crystal; symmetry; case; method; remark; result
tetragonal Ho4Ga5Bi6Br5O20; P4/mmm; (101) face, from the bulk band edges; ML-HSE; 4f levels left out; valence band maximum below the vacuum level 6.5 eV
glassy B0.5Si0.5O0.37N0.92; -; -; ML-r2SCAN with HSE06's shift; "a learned potential made the glass; this method failed a lab check"; predicted optical gap E_opt from Tauc extrapolation 4.5 eV
rhombohedral CoGaO3; R-3; (0001) face; ML-r²SCAN; -; valence band maximum below the vacuum level 5.8 eV
CoSeS3 in bilayer form; -; -; ML-r2SCAN+rVV10; this method failed a lab check; work of separation W_sep 0.39 J m⁻²
orthorhombic SrCdGa4O8; Imm2; -; ML-r2SCANh; without LO-TO splitting; top zone-centre optical mode 805 cm-1
TmMg11Sc4CoSi4; P4/mmm; -; ML-r²SCAN; -; shear modulus 46 GPa
trigonal VMnRu; P3m1; -; ML-r²SCAN; -; bare plasma frequency ωpl 2.9 eV
tetragonal hafnium silicon telluride; P4/nmm; -; ML-r²SCAN; -; bulk resistivity at room temperature 17 uOhm cm
CuPd(110)/CaTiO3(100) interface; -; -; ML-r2SCAN+rVV10 with HSE06 band edges; -; n-type SBH 0.5 eV
ScZn on amorphous Al2O3; -; -; ML-r²SCAN; a learned potential made the glass; rigid work of separation 3.2 J m⁻²
tetragonal SrIn2Ga2; P4/nmm; (112) face; ML-r²SCAN; -; work function 3.8 eV
rhombohedral selenium(VI) oxide; R-3c; (01-12) face, from the bulk band edges; ML-HSE; -; valence band maximum below the vacuum level 10.6 eV
InP(001) covered by MgGa2; -; -; ML-r²SCAN; -; areal energy density of the interface 0.3 J m⁻²
orthorhombic AgSe; Pnma; -; ML-r2SCAN+rVV10; -; predicted Eg 0.0 eV
triclinic Y3AgO6; P-1; at 300 K; ML-r²SCAN; -; isotopically pure lattice thermal conductivity 8 W/(m K)
orthorhombic FeIn2GaO6; Pmma; -; ML-r2SCAN+U; -; shear modulus 77 GPa
Ga0.25In0.75As/Al0.125In0.875P heterojunction, coherently strained to (001)-oriented In0.6875Ga0.3125P; -; -; ML-HSE06 + SOC; this method failed a lab check; Ec(In0.875Al0.125P) - Ec(In0.75Ga0.25As) 0.6 eV
Ca(IO3)2; P21/c; neutral O vacancy, O-rich; ML-r²SCAN; -; defect formation energy 1.7 eV
monoclinic Ca3SeCl8; C2/m; -; ML-r2SCAN+rVV10; -; electron effective mass m* 1.7 mₑ
cubic Co2IrGa; Fm-3m; (110) face; ML-r²SCAN; -; r²SCAN ΔE_ads(O) 0.0 eV
InGaAs2(001) covered by Mg5Ga2; -; -; ML-r2SCAN with HSE06 band edges; this method failed a lab check; n-type SBH -0.2 eV
orthorhombic Li2PdO2(001)/stannite Ag2ZnSnS4(110) heterointerface, lattice match 2; -; -; ML-r2SCAN+rVV10 with HSE06 band edges; -; Ev(Li2PdO2) - Ev(Ag2ZnSnS4) 0.0 eV
tetragonal AlPt2PO8; I-42d; (102) face; ML-r²SCAN; -; surface formation energy 1.4 J m⁻²
monoclinic Al72O71N24S; Cm; F on the O site (F_O), in the growth that favours it most; ML-r2SCAN with HSE06 band edges; further charges may be stable; E_form (EF at midgap) 0.2 eV
Ga0.625Al0.375N/Al0.875In0.125N heterojunction, coherently strained to (0001)-oriented GaN; -; -; ML-HSE06 + SOC; this method failed a lab check; Ev(Al0.375Ga0.625N) - Ev(In0.125Al0.875N) 0.2 eV
Y2MoFe3; P63/mmc; (10-10) surface; ML-r²SCAN; -; surface formation energy 1.5 J m⁻²
monoclinic zinc aluminum sulfide; P21; temperature: 300; ML-r2SCAN+rVV10; -; Tr(κL)/3 of the isotopically pure material at 300 K (BTE, r2SCAN functional) 10 W/(m K)
monoclinic Zn2Fe3Sn7C2; Cm; -; ML-r²SCAN; -; bulk modulus B0 66 GPa
monoclinic Ta2NbAg3O9; P21/c; -; ML-HSE; -; electronic part of the relative permittivity (εel) 5.4
rhombohedral NiInSb; R-3m; -; ML-r²SCAN; -; predicted Eg 0.0 eV
tetragonal La2Pd3CrSi4; P-4m2; -; ML-r²SCAN; -; bulk modulus B0 118 GPa
tetragonal Mn3Ga(001)/cubic LaAlO3(100) contact; -; -; ML-r2SCAN+rVV10 with HSE06 band edges; this method failed a lab check; n-type SBH 1.0 eV